ZrCrGa [P-62m] by ML-DFT (r2SCAN) → Debye temperature θ_D 418 K
Y6Te2S [C2/m] by ML-r²SCAN+rVV10 → Debye temperature θ_D 282 K
AuBi2Sb2 [C2/m] by ML-r²SCAN+rVV10 → Debye temperature θ_D 167 K
Ti6PtSb [Pm-3] by ML-DFT (r2SCAN) → Debye temperature θ_D 410 K
Ca2Rh12Sb7 [C2/m] by ML-DFT (r2SCAN) → Debye temperature θ_D 309 K
Y2Rh12Si7 [P-3] by ML-DFT (r2SCAN) → Debye temperature θ_D 428 K
Rh4SiTe3 [Pm] by ML-DFT (r2SCAN) → Debye temperature θ_D 287 K
In3ZrZn2 [P4/mmm] by ML-DFT (r2SCAN) → Debye temperature θ_D 266 K
Ta2TiSi2 [P4/mbm] by ML-DFT (r2SCAN) → Debye temperature θ_D 489 K
Ti4CrIr12Pd4Au [P-4m2] by ML-DFT (r2SCAN) → Debye temperature θ_D 383 K
NaHg2GaS4 [I-42m] by ML-DFT (r2SCAN) → Debye temperature θ_D 181 K
Pd5ZrSi [P4/mmm] by ML-DFT (r2SCAN) → Debye temperature θ_D 344 K
Ba2Co12P7 [P-6] by ML-DFT (r2SCAN) → Debye temperature θ_D 485 K
Y5As4Se [Immm] by ML-DFT (r2SCAN) → Debye temperature θ_D 363 K
Y5Bi3Pd6Au2 [I4/mmm] by ML-DFT (r2SCAN) → Debye temperature θ_D 221 K
Ba7Nb4V14CoP15 [P-6m2] by ML-DFT (r2SCAN) → Debye temperature θ_D 370 K
La2Mg3Ta2CuO12 [P-1] by ML-DFT (r2SCAN) → Debye temperature θ_D 464 K
Ca4AgGa3 [Pmm2] by ML-DFT (r2SCAN) → Debye temperature θ_D 258 K
Ac3Al9RhNO18 [R3] by ML-DFT (r2SCAN) → Debye temperature θ_D 580 K
Ca2AuPt3P4 [C2/m] by ML-DFT (r2SCAN) → Debye temperature θ_D 254 K
Rb15Mg33Cd6Ge2Ir12 [Amm2] by ML-DFT (r2SCAN) → Debye temperature θ_D 181 K
Si6H6N4O2 [P21/c] by ML-r²SCAN+rVV10 → Debye temperature θ_D 424 K
TiMn2Ga4Pd4 [P-3m1] by ML-DFT (r2SCAN) → Debye temperature θ_D 294 K
HfLa3Se4 [Cmmm] by ML-DFT (r2SCAN) → Debye temperature θ_D 243 K